Machine-learning estimates, not calculations

A vanadium atom occupying a silicon lattice site adjacent to an iron atom occupying a carbon lattice site in 4H-silicon carbide [P6_3mc] was studied in ML-estimated HSE06 hybrid DFT (remark: shallow levels aren't counted), where its transition level above valence band (+2/+1) equals 0.47 eV.
A fluorine atom occupying an oxygen lattice site adjacent to a bromine atom occupying an oxygen lattice site (F_O–Br_O) in B1 magnesium oxide was studied in ML-estimated HSE06 hybrid DFT, where its binding energy (positive if they attract) (Br_O(-1) + F_O(+1) → Br_O–F_O(0)) equals 0.95 eV.
Within ML-HSE06 hybrid DFT, a manganese atom occupying a lanthanum lattice site adjacent to a bromine atom occupying an oxygen lattice site (Mn_La–Br_O) in rhombohedral perovskite lanthanum aluminate (remark: shallow levels aren't counted) is found to have a transition level above valence band (+1/0) of 1.97 eV.
Within ML-estimated HSE06 hybrid DFT, iron in an interstitial position adjacent to a beryllium atom occupying a zirconium lattice site (Fe_i–Be_Zr) in ordered Hf0.5Zr0.5O2 [Pc] (an ordered alloy) (remark: shallow levels aren't counted) is found to have a transition level above valence band (-2/-3) of 5.53 eV.
S on O's site next to interstitial Co in HfO2 [Pca21] was studied in ML-estimated HSE06 hybrid DFT (remark: shallow levels aren't counted), where its transition level above valence band (+4/+3) equals 1.45 eV.
Within ML-HSE06 hybrid DFT, cobalt in an interstitial position adjacent to an aluminum atom occupying a titanium lattice site (Co_i–Al_Ti) in antiferrodistortive strontium titanate is found to have a binding energy (positive if they attract) (Al_Ti(-1) + Co_i(+2) → Al_Ti–Co_i(+1)) of 0.33 eV.
Sr on W's site next to interstitial F in 2H-WSe2 [P63/mmc] was studied in ML-HSE06 hybrid DFT, where its binding energy (positive if they attract) (Sr_W(+1) + F_i(-1) + h⁺ → Sr_W–F_i(+1)) equals 1.12 eV.
Iron in an interstitial position adjacent to a sodium atom occupying a tin lattice site (Fe_i–Na_Sn) in α-tin monoxide was studied in ML-predicted HSE06 hybrid DFT, where its binding energy (positive if they attract) (Fermi level at the conduction band's bottom) equals 0.75 eV.
Chromium in an interstitial position adjacent to a cadmium atom occupying an aluminum lattice site (Cr_i–Cd_Al) in wurtzite aluminum nitride was studied in estimated HSE06 hybrid DFT (remark: shallow levels aren't counted), where its transition level above valence band (+1/0) equals 2.57 eV.
Cl on O's site next to Fe on Al's site in alpha-Al2O3 [R-3c] was studied in ML-predicted HSE06 hybrid DFT, where its binding energy (positive if they attract) (Cl_O(+1) + Fe_Al(0) → Cl_O–Fe_Al(+1)) equals 0.38 eV.
Within ML-estimated HSE06 hybrid DFT, F on C's site next to P on C's site in C [Fd-3m] (remark: shallow levels aren't counted) is found to have a transition level above valence band (+2/+1) of 0.91 eV.
A tungsten atom occupying an indium lattice site adjacent to a sodium atom occupying an indium lattice site (W_In–Na_In) in bixbyite indium oxide [Ia-3] was studied in ML-HSE06 hybrid DFT, where its binding energy (positive if they attract) (Na_In(-1) + W_In(+3) → Na_In–W_In(+2)) equals 1.71 eV.
Migration of the Nb_Ga–V_Ga pair in zinc-blende gallium antimonide (charge state -1) was studied in ML-estimated r2SCAN meta-GGA, where its migration barrier equals 1.81 eV.
Within ML-predicted HSE06 hybrid DFT, a hafnium atom occupying a zirconium lattice site adjacent to a barium atom occupying a zirconium lattice site (Hf_Zr–Ba_Zr) in baddeleyite (zirconia) (remark: shallow levels aren't counted) is found to have a transition level above valence band (+1/0) of 0.66 eV.
Within ML-predicted HSE06 hybrid DFT, fluorine in an interstitial position adjacent to a selenium atom occupying an oxygen lattice site (F_i–Se_O) in cubic scandium oxide (remark: shallow levels aren't counted) is found to have a transition level above valence band (+3/+1) of 1.15 eV.
Ru_i diffusion in zircon-type hafnium silicate (charge state 0) was studied in ML-estimated r2SCAN meta-GGA, where its migration barrier equals 0.98 eV.
Within ML-predicted HSE06 hybrid DFT, manganese in an interstitial position adjacent to lithium in an interstitial position (Mn_i–Li_i) in β-silicon nitride is found to have a binding energy (positive if they attract) (Li_i(+1) + Mn_i(+1) → Li_i–Mn_i(+2)) of -0.3 eV.
Within ML-estimated HSE06 hybrid DFT, N on Ge's site next to interstitial Cl in diamond-cubic Ge [Fd-3m] is found to have a binding energy (positive if they attract) (Fermi level at the valence band's top) of 1.23 eV.
Within surrogate HSE06 hybrid DFT, an yttrium atom occupying a gallium lattice site adjacent to a carbon atom occupying an arsenic lattice site (Y_Ga–C_As) in cubic gallium arsenide is found to have a binding energy (positive if they attract) (C_As(-1) + Y_Ga(0) → C_As–Y_Ga(-1)) of 0.31 eV.
Vanadium in an interstitial position adjacent to an aluminum atom occupying a lanthanum lattice site in hexagonal lanthanum oxide was studied in surrogate HSE06 hybrid DFT (remark: shallow levels aren't counted), where its transition level above valence band (0/-1) equals 4.55 eV.
A tin atom occupying a silicon lattice site adjacent to a phosphorus atom occupying an oxygen lattice site (Sn_Si–P_O) in alpha-quartz silica was studied in ML-HSE06 hybrid DFT (remark: shallow levels aren't counted), where its transition level above valence band (+2/+1) equals 1.52 eV.
Within ML-estimated HSE06 hybrid DFT, palladium on a lattice site adjacent to bismuth on a lattice site (Pd_Si–Bi_Si) in c-silicon (remark: shallow levels aren't counted) is found to have a transition level above valence band (+1/0) of 0.5 eV.
A tungsten atom occupying a gallium lattice site adjacent to a niobium atom occupying a gallium lattice site (W_Ga–Nb_Ga) in wurtzite gallium nitride was studied in ML-HSE06 hybrid DFT, where its binding energy (positive if they attract) (Fermi level at the conduction band's bottom) equals 0.67 eV.
A tin atom occupying a zirconium lattice site adjacent to a hafnium atom occupying a silicon lattice site (Sn_Zr–Hf_Si) in zirconium silicate (ZrSiO4) [I4_1/amd] was studied in ML-predicted HSE06 hybrid DFT (remark: shallow levels aren't counted), where its transition level below conduction band (0/-2) equals 1.49 eV.